# ML estimates for known or invented materials (not simulated directly)

We ran ML-r²SCAN+U on Ca5MnV2Pb2O16 (R3) and found that its spacing of the two lowest conduction bands in the spin channel of the CBM is 0.2 eV.
When triclinic VRhS4 (P1, triclinic) is calculated with ML-r²SCAN+U, the spacing of the two lowest conduction bands in the spin channel of the CBM is 0.1 eV.